Properties predicted by machine learning for possibly hypothetical materials

crystal & symmetry & method & result \\
\hline
BaIn$_{2}$Sn & P2$_{1}$/m & ML-r2SCAN & density 6.14 g/cm³ \\
LaOs$_{2}$GeSi & I4mm & ML-r2SCAN & states at the Fermi level 0.508 per eV per atom \\
Sr$_{3}$Ni$_{4}$ & C2/m & ML-r2SCAN & interband ε2 (5 eV) 2.82 \\
CsBrO3 & R3m & ML-HSEsol & estimated band gap with spin-orbit coupling 5.64 eV \\